Machine-learning estimates, not calculations

According to ML-estimated r²SCAN+rVV10, a tetragonal V3B2 (201)/tetragonal CdSnP2 (110) junction (remark: this method failed a lab check: work of separation) has an ideal work of separation of 2.5 J/m2.
According to ML-estimated r²SCAN+rVV10, a tetragonal CsAgO (110)/orthorhombic Ba3P4 (010) junction has an ideal work of separation of 0.8 J/m2.
At the ML-estimated r²SCAN+rVV10 level, AgMg (110) in contact with Al-terminated 211 MAX-type Ti2AlC (0001) (remark: this method has passed no lab check, and failed one on pairs that react) shows an ideal work of separation of 2.2 J/m2.
At the ML-estimated r²SCAN+rVV10 level, a tetragonal SeO2 (100)/orthorhombic SrCO3 (100) junction shows an ideal work of separation of 0.7 J/m2.
According to ML-estimated r²SCAN+rVV10, a cubic Pd (110)/cubic CaF2 (111) junction (remark: this method failed a lab check: work of separation) has an ideal work of separation of 0.6 J/m2.
At the ML-estimated r²SCAN+rVV10 level, a hexagonal ThIr5 (10-10)/rhombohedral PtTe (0001) junction shows an ideal work of separation of 2.4 J/m2.
At the ML-estimated r²SCAN+rVV10 level, an orthorhombic SrSn (111)/rhombohedral BaTiF6 (11-20) junction (remark: this method failed a lab check: work of separation) shows an ideal work of separation of 0.6 J/m2.
At the ML-estimated r²SCAN+rVV10 level, a tetragonal Zr3Te (100)/hexagonal TaB2 (10-11) junction shows an ideal work of separation of 2.6 J/m2.
At the ML-estimated r²SCAN+rVV10 level, a cubic TiRe (100)/orthorhombic PdGe (101) junction shows an ideal work of separation of 3.9 J/m2.
At the ML-estimated r²SCAN+rVV10 level, a cubic ScPdSb (100)/orthorhombic Ba2PdF6 (100) junction shows an ideal work of separation of 1.7 J/m2.
According to ML-estimated r²SCAN+rVV10, a hexagonal Hf5Si3 (10-10)/cubic HoRh (110) junction has an ideal work of separation of 3.3 J/m2.
At the ML-estimated r²SCAN+rVV10 level, Ir(111) on PbF2(110) (fluorite structure) (remark: this method failed a lab check: a work of adhesion's change between two substrates) shows an ideal work of separation of 0.7 J/m2.
At the ML-estimated r²SCAN+rVV10 level, Fddd Ag2SeO4(011) on R-3m CuAlO2(01-12) shows an ideal work of separation of 1.1 J/m2.
At the ML-estimated r²SCAN+rVV10 level, I4/mcm Ta2Ni(101) on I4/mmm La2BiO2(103) shows an ideal work of separation of 2.3 J/m2.
At the ML-estimated r²SCAN+rVV10 level, a tetragonal Zr3Te (100)/cubic GaP (110) junction (remark: this method failed a lab check: work of separation) shows an ideal work of separation of 2.3 J/m2.
At the ML-estimated r²SCAN+rVV10 level, R-3m Bi(0001) on Immm V3B4(001) shows an ideal work of separation of 1.8 J/m2.
At the ML-estimated r²SCAN+rVV10 level, a cubic Ca (100)/tetragonal ZrSiO4 (110) junction (remark: this method failed a lab check: work of separation) shows an ideal work of separation of 1.2 J/m2.
At the ML-estimated r²SCAN+rVV10 level, P4/mmm FeNi(100) on P-1 Mg2V2O7(010) (remark: this method failed a lab check: work of separation) shows an ideal work of separation of 1.9 J/m2.
According to ML-estimated r²SCAN+rVV10, a cubic HfRu (111)/trigonal CaZn2P2 (0001) junction (remark: this method failed a lab check: work of separation) has an ideal work of separation of 2.9 J/m2.
According to ML-estimated r²SCAN+rVV10, Fm-3m ScSe(100) on Pm-3m LaZn(111) has an ideal work of separation of 1 J/m2.
At the ML-estimated r²SCAN+rVV10 level, C2/m NbAs2(20-1) on Fm-3m Rb2O(100) (remark: this method failed a lab check: work of separation) shows an ideal work of separation of 0.6 J/m2.
According to ML-estimated r²SCAN+rVV10, a monoclinic ScAl3N4 (010) [wurtzite (11-20)]/cubic Ba2MgWO6 (111) junction has an ideal work of separation of 1.6 J/m2.
At the ML-estimated r²SCAN+rVV10 level, an orthorhombic MgTe2O5 (001)/cubic MnS (100) junction shows an ideal work of separation of 0.6 J/m2.
According to ML-estimated r²SCAN+rVV10, Pmmn Cu3Al(100) on Pnma Ni3B(010) has an ideal work of separation of 4.3 J/m2.